Estimates for ideal, clean interfaces

Crystal & Theory & Remark & Work of separation [J/m²] \\
\hline
Pnma TiSi(110) on Fm-3m ThN(111) & estimated r²SCAN+rVV10 & - & 2.52 \\
tetragonal TaTe4(110)/cubic SrTiO3(110) stack & estimated r²SCAN+rVV10 & this method failed a lab check: work of separation & 0.32 \\
monoclinic MoO2(10-1)/orthorhombic GdScO3(110) stack & estimated r²SCAN+rVV10 & this method failed a lab check: work of separation & 1.45 \\
tetragonal MoO2(001)/ferroelectric orthorhombic HfO2(100) stack & estimated r²SCAN+rVV10 & this method failed a lab check: work of separation & 3.31 \\
rhombohedral B6As(01-12)/cubic ZrO2(111) stack & estimated r²SCAN+rVV10 & - & 1.82 \\
P63/mmc Ru2B3(10-11) on P63/mmc Ti2GaN(10-11) & estimated r²SCAN+rVV10 & - & 4.67 \\
L12 Ni3Si(110)/cubic Ta3Al2C(110) stack & estimated r²SCAN+rVV10 & - & 5.34 \\
face-centered cubic Pd(110)/cubic LaRu2(100) stack & estimated r²SCAN+rVV10 & - & 4.29 \\
monoclinic Te2O5(001)/rhombohedral Al2O3(01-12) stack & estimated r²SCAN+rVV10 & - & 1.49 \\
cubic Fe(100)/body-centered cubic Nb(111) stack & estimated r²SCAN+rVV10 & - & 4.5 \\
hexagonal NbN(10-10)/orthorhombic BiInO3(100) stack & estimated r²SCAN+rVV10 & this method failed a lab check: work of separation & 1.28 \\
hexagonal Pt2Ge(10-10)/monoclinic Sr2Ru3O10(100) stack & estimated r²SCAN+rVV10 & - & 1.44 \\